Machine-learned estimates follow: all values approximate what the named method would give, and none is a calculation or measurement. Some random noise has been added.

[ML-estimated r2SCAN] The segregation energy per dopant atom for an interstitial H atom at the junction of Sc5Sn3 (relaxed from COD 8104090) and Si(001) (remark: an idealized interface) is -2.2 eV.
Here the impurity-modified work of separation for the Nb(110)/HfO2(210) (polar orthorhombic hafnia structure) boundary decorated with 11.4 F atoms per square nanometre (remark: not checked against measurements) is given by ML-estimated r2SCAN as about 0.7 J/m².
ML-estimated HSE06 puts the defect-defect binding energy for the nearest-neighbour pair of substitutional Bi on the O site and C substituting for O in SnO2 (P42/mnm) (remark: all defects neutral) at 1.7 eV.
For the interfacial work of separation for the Cd(0001)/lithium niobate-type LiTaO3(11-20) boundary decorated with F at 0.45 monolayer coverage (remark: not checked against measurements), the ML-estimated r2SCAN value is 1.16 J/m².
With ML-estimated r2SCAN+rVV10, the work of adhesion (energy per area to part the interface into relaxed surfaces, leaving the impurity where the energy is lower) for the Au(111)/Ta-ended ε-Fe2N-type Ta2N(0001) junction incorporating 0.38 ML of C (remark: this method has passed no lab check, and failed one on pairs that react) is 2.6 J/m².
With the ML-estimated HSE06 functional, the complex binding energy (sum of the two neutral formation energies minus that of the neutral pair) for P occupying one Cd site and Se occupying one Te site in adjacent positions in the zinc-blende CdTe lattice works out to about 0.5 eV.
Evaluating the pair binding energy for Mo at an interstitial site paired with the Hf-on-Ge substitution at nearest-neighbour distance in germanium (remark: all defects neutral) with ML-estimated HSE06 gives about 1.74 eV.
The entry for one Na atom in an interstitial position at the V3B2 (relaxed from COD 1510850)/Si(111) interface (remark: an idealized interface) records the ML-estimated r2SCAN minimum segregation energy (interface minus semiconductor interior, at the most favourable site) as -1.7 eV.
For the pair stabilization energy (energy saved by combining two neutral defects into a neutral complex) of Br substituting for F immediately neighbouring a single C atom replacing F in fluorite CaF2, ML-estimated HSE06 yields 0.48 eV.
Note on interstitial Zr in the first coordination shell of a single Sb atom replacing O in Al2O3 (R-3c): association energy (energy released on pairing, with all species neutral) with ML-estimated HSE06 is about 5.8 eV.
ML-estimated r2SCAN puts the segregation energy (minimum dopant energy over interface sites minus its energy within the semiconductor) for S occupying one Si site at the plane of contact between amorphous Dy2O3 and SiGe(001) (remark: an idealized interface; a learned potential made the glass) at -1.52 eV.
For reference, the ML-estimated HSE06 binding energy (drop in energy from two distant neutral defects to one neutral pair) for the W-on-Si substitution in the first coordination shell of the N_C substitutional defect in 3C-SiC is 2.2 eV.
The ML-estimated HSE06 defect-pair binding energy (all species neutral, positive for attraction) for an extra Co atom between lattice sites next to an interstitial Zr atom in TiO2 (I41/amd) is -0.1 eV.
